Estimates for ideal, clean interfaces

ML-estimated r2SCAN+rVV10 predicts that Pm-3m LuMg(110) on Fm-3m Ir(111) has a work of separation per unit area of 4.61 J/m^2.
ML-estimated r2SCAN+rVV10 predicts that P-62m Pd2Ge (11-21) on top of I4/mmm NbPd3 (112) has a work of separation per unit area of 3.33 J/m^2.
ML-estimated r2SCAN+rVV10 predicts that Re(0001) on B-ended HfB2(0001) (aluminium diboride structure) (remark: this method has passed no lab check, and failed one on pairs that react) has an interface separation energy of 5.62 J/m^2.
ML-estimated r2SCAN+rVV10 gives Im-3m Nb (111) on top of P63/mmc Sm (0001) a work of separation per unit area of 2.98 J/m^2.
ML-estimated r2SCAN+rVV10 gives R-3m As (0001) on top of Fm-3m InTe (100) a work of separation per unit area of 0.35 J/m^2.
ML-estimated r2SCAN+rVV10 predicts that Fd-3m HfMo2 (111) on top of Fd-3m Pd13Te3 (111) has a work of separation per unit area of 5 J/m^2.
ML-estimated r2SCAN+rVV10 predicts that R-3m As (0001) on top of P-3m1 SnSe2 (0001) (remark: this method failed a lab check: work of separation) has a work of separation per unit area of 0.39 J/m^2.
ML-estimated r2SCAN+rVV10 predicts that P6/mmm TaB2 (10-11) on top of Pm-3m PdCu3 (111) has a work of separation per unit area of 3.09 J/m^2.